Estimates from a network trained on simulations.

- Zn4Hg3Te6I2 (space group Cm), (010) surface plane: ML-r2SCAN ionisation energy 5.58 eV
- NiB/c-BN (110): ML-r2SCAN with HSE06 band edges (remark: this method failed a lab check) Ec − EF at the interface 2.91 eV
- InN/In0.0625Al0.4375Ga0.5N heterojunction (substrate: Al0.25Ga0.75N(0001)): ML-HSE06 with spin–orbit coupling (remark: this method failed a lab check) CBO (In0.0625Al0.4375Ga0.5N − InN) 1.62 eV
- Si16B8C57N19 glass (mass density 1.916 g cm⁻³): ML-r2SCAN+rVV10 (remark: a learned potential made the glass) formation energy E_f 0.12 eV/atom